crystal & space group & case & theory & remark & result \\
\hline
SrHCl & P4/nmm & - & ML-r²SCAN & - & estimated band gap E$_g$ 4.30 eV \\
cubic SrCl$_2$ (111)/rhombohedral Ga$_3$PO$_7$ (11$\bar{2}$0) junction & - & - & ML-r2SCAN+rVV10 & this method failed a lab check & ideal work of separation 1.03 J m-2 \\
C$_{14}$H$_{10}$O$_6$U & C2/m & - & ML-PBEsol & - & estimated band gap E$_g$ 1.76 eV \\
Ti & P6$_3$/mmc & isolated Rh impurity & ML-r²SCAN & - & dissolution energy from the elemental solute -0.89 eV \\
V2O5 & P212121 & - & ML-r²SCAN & - & effective mass (holes) 5.0 m_0 \\
β-(In$_x$Ga$_{1-x}$)$_2$O$_3$ (x = 0.125)/β-(Al$_x$Ga$_{1-x}$)$_2$O$_3$ (x = 0.75) (substrate: β-In$_{0.25}$Ga$_{1.75}$O$_3$(001)) & - & - & an ML model of a dielectric-dependent hybrid + spin-orbit coupling & this method failed a lab check & hole barrier from β-In$_{0.25}$Ga$_{1.75}$O$_3$ into β-Al$_{1.5}$Ga$_{0.5}$O$_3$ 0.25 eV \\
Ir$_4$H$_5$N & Pnma & - & ML-r2SCAN+rVV10 & - & E$_{form}$ 0.13 eV per atom \\
ZrOs2 on BeTe(001) & - & - & ML-r²SCAN & - & energy per unit interface area 0.88 J m-2 \\
La5Ru2Ga & P21212 & - & ML-r²SCAN & - & E$_{form}$ -0.40 eV per atom \\
BaY2CaO5 & Pnma & (011) surface & ML-r²SCAN & - & E$_{surf}$ 1.10 J m-2 \\
amorphous Te$_{34}$Ge$_{31}$Se$_{35}$ & - & - & ML-r2SCAN+rVV10 & a learned potential made the glass & mass per unit volume 4.85 g/cm³ \\
SnFe2CoN & P4/mmm & - & ML-r²SCAN & - & E$_{form}$ 0.06 eV per atom \\
Ba$_2$AgSbTe & P6$_3$/mmc & - & ML-r2SCAN+rVV10 & - & E$_{form}$ -1.36 eV per atom \\
Ni$_3$Sn$_4$/ZnO (0001) contact & - & - & ML-r²SCAN & - & energy per unit interface area 1.12 J m-2 \\
SrWO$_4$ & P2$_1$/c & - & ML-r²SCAN & - & m$_e$* 3.2 m_0 \\
ordered LaAs$_{3.5}$P$_{3.5}$ & R$\bar{3}$ & substitutional silicon impurity at the phosphorus site (Si$_{\mathrm{P}}$) & ML-r2SCAN with HSE06 band edges & further charges may be stable & (0/-) defect level above the top of the valence band 0.23 eV \\
RbScP$_2$S$_6$ & P312 & (0001) facet & ML-r2SCAN+rVV10 & - & E$_{vac}$ − E$_{VBM}$ 4.57 eV \\
Ca$_2$ZrCu$_2$Ni$_4$ & P321 & - & ML-r²SCAN & - & G 34.5 GPa \\
Si$_6$Pd$_7$Al$_{16}$ & Fm$\bar{3}$m & interstitial aluminum (Al$_{\mathrm{i}}$) diffusion, path: the easiest & ML-r2SCAN on a learned potential's paths & - & activation energy for migration 1.58 eV \\
NbGa$_{26}$As$_{27}$ & F$\bar{4}$3m & - & ML-HSE06 & - & estimated band gap E$_g$ 0.84 eV \\
Mn & I-43m & dilute Au solute & ML-r²SCAN & - & dissolution energy from the elemental solute -0.39 eV \\
LiO & P2$_1$/c & (111) facet, from the bulk band edges & ML-HSE06 & - & E$_{vac}$ − E$_{VBM}$ 4.97 eV \\
La$_4$MnZnCrTe$_6$ & R$\bar{3}$m & - & ML-r2SCAN+rVV10 & - & plasma frequency 1.46 eV \\
Eu$_2$FeF$_6$ & Fm$\bar{3}$m & - & ML-r²SCAN & - & K$_0$ 76 GPa \\
Mo$_3$I$_7$ & P2$_1$/c & (100) facet & ML-r²SCAN & - & E$_{vac}$ − E$_{VBM}$ 6.16 eV \\
LaRh$_2$Si$_2$ & I4/mmm & vacancy-mediated lanthanum self-diffusion, path: the easiest & ML-r2SCAN on a learned potential's paths & - & activation energy for migration 3.48 eV \\
Nb$_2$SiO$_7$ & P4$_2$/mcm & niobium vacancy (V$_{\mathrm{Nb}}$), under the most favorable growth conditions for the defect & ML-r2SCAN with HSE06 band edges & further charges may be stable & energy of defect formation with the Fermi level at the gap centre 7.05 eV \\
W$_3$CrB$_3$ & Cmcm & (111) facet & ML-r²SCAN & - & E$_{surf}$ 3.15 J m-2 \\
orthorhombic YGe$_3$ (021)/tetragonal YSi$_2$ (001) junction & - & - & ML-r2SCAN+rVV10 & this method failed a lab check & ideal work of separation 1.70 J m-2 \\
amorphous Sb37Ge36Te27 & - & - & ML-r2SCAN with HSE06's shift & a learned potential made the glass; this method failed a lab check & estimated E$_g$ (Tauc) 0.27 eV \\
V$_5$Mo$_4$Co & P4/mmm & - & ML-r²SCAN & - & estimated band gap E$_g$ 0.00 eV \\
Cu(OH)Br & I4/mmm & - & ML-r2SCAN+rVV10 & - & E$_{form}$ -0.71 eV per atom \\